# Values estimated by a neural network for materials that may not exist

## amorphous Al32Hf27Zr22La19 oxide
ML-r²SCAN+rVV10 results
remark: a learned potential made the glass
formation energy: -3.6 eV per atom

## Ge32As16Se52 glass (at.%)
ML-r2SCAN results
remark: a learned potential made the glass
ε(0): 12